Surrogate-model predictions

{"formula": "monoclinic HfO₂", "case": "nearest-neighbor Zr_Hf–Cd_Hf pair", "xc": "estimated HSE06", "remark": "shallow levels aren't counted", "(-/2-) charge transition level above the VBM [eV]": 1.14}
{"formula": "alpha-Al2O3", "sg": "R-3c", "case": "Te on O's site next to interstitial Fe", "xc": "surrogate HSE06", "remark": "shallow levels aren't counted", "(6+/5+) charge transition level above the VBM [eV]": 0.1}
{"formula": "wurtzite AlN", "sg": "P63mc", "case": "Na on Al's site next to Si on Al's site", "xc": "estimated HSE06", "remark": "shallow levels aren't counted", "acceptor ionization energy (0/-) [eV]": 1.32}
{"formula": "4H-SiC", "sg": "P6₃mc", "case": "nearest-neighbor Nᵢ–Sb_Si pair", "xc": "estimated HSE06", "remark": "shallow levels aren't counted", "(+/0) charge transition level above the VBM [eV]": 1.31}